Estimated by a model fitted to DFT

Crystal & Functional & Remark & W_sep [J/m^2] \\
\hline
silver (110) [Fm-3m] grown on CaPtO3 (001) [Cmcm] & estimated r²SCAN+rVV10 & this method failed a lab check: work of separation & 1.71 \\
scandium monosulfide (100) [Fm-3m] grown on Bi2GeTe4 (0001) [R-3m] & estimated r²SCAN+rVV10 & this method failed a lab check: work of separation & 0.69 \\
Fd-3m LaNi2(111) on P4/mbm Ta3B2(110) & estimated r²SCAN+rVV10 & - & 3.5 \\
R32 Ni3Se2(10-11) on I4/mcm Ta2B(211) & estimated r²SCAN+rVV10 & - & 3.14 \\
triiron silicide (110) [Fm-3m] grown on yttrium disilicide (11-20) [P6/mmm] & estimated r²SCAN+rVV10 & - & 2.61 \\
copper diselenide (001) [Pnnm] grown on zirconium tritelluride (001) [P21/m] & estimated r²SCAN+rVV10 & - & 0.32 \\
Fm-3m Ar(110) on P6222 CrSi2(10-10) & estimated r²SCAN+rVV10 & - & 0.19 \\
copper diselenide (010) [Pnnm] grown on dinickel silicide (001) [Pnma] & estimated r²SCAN+rVV10 & - & 2.11 \\
tantalum carbide (100) [Fm-3m] grown on LaZn (110) [Pm-3m] & estimated r²SCAN+rVV10 & - & 2.26 \\
I4/mcm Ni2B(101) on P4/mmm TiAl(101) & estimated r²SCAN+rVV10 & - & 4.51 \\
titanium digermanide (111) [Fddd] grown on lanthanum copper oxysulfide (001) [P4/nmm] & estimated r²SCAN+rVV10 & this method failed a lab check: work of separation & 1.69 \\
La(001) on Si-ended W5Si3(110) (W5Si3 structure) & estimated r²SCAN+rVV10 & this method has passed no lab check, and failed one on pairs that react & 2.71 \\
magnesium (10-11) [P63/mmc] grown on lanthanum phosphide (100) [Fm-3m] & estimated r²SCAN+rVV10 & this method failed a lab check: work of separation & 0.99 \\
P21 Te2O5(100) on Imm2 SrSi6N8(010) & estimated r²SCAN+rVV10 & - & 3.42 \\
I41/amd Mo2N(100) on Fm-3m Ag(111) & estimated r²SCAN+rVV10 & - & 2.23 \\
yttrium dihydride (111) [Fm-3m] grown on CaGe2O5 (100) [P-1] & estimated r²SCAN+rVV10 & this method failed a lab check: work of separation & 2.06 \\
platinum ditelluride (0001) [P-3m1] grown on strontium metaantimonate (11-20) [P-31m] & estimated r²SCAN+rVV10 & this method failed a lab check: work of separation & 0.43 \\
palladium (111) [Fm-3m] grown on cadmium diphosphide (100) [Pna21] & estimated r²SCAN+rVV10 & this method failed a lab check: work of separation & 2.15 \\
Y5Si3 (10-10) [P63/mcm] grown on KSnAs (10-10) [P63mc] & estimated r²SCAN+rVV10 & this method failed a lab check: work of separation & 1.65 \\
OsAl2 (001) [I4/mmm] grown on InGaSb2 (100) [P-4m2] [zincblende (110)] & estimated r²SCAN+rVV10 & - & 1.35 \\
sodium (100) [Im-3m] grown on LuNiSb (110) [F-43m] & estimated r²SCAN+rVV10 & this method failed a lab check: work of separation & 1 \\
tantalum nitride (100) [Fm-3m] grown on CZTSe (001) [I-4] & estimated r²SCAN+rVV10 & this method failed a lab check: work of separation & 1.72 \\
palladium (100) [Fm-3m] grown on SrGa4 (112) [I4/mmm] & estimated r²SCAN+rVV10 & - & 3.55 \\
SrMg2Sb2 (0001) [P-3m1] grown on thallium monoselenide (100) [I4/mcm] & estimated r²SCAN+rVV10 & - & 0.56 \\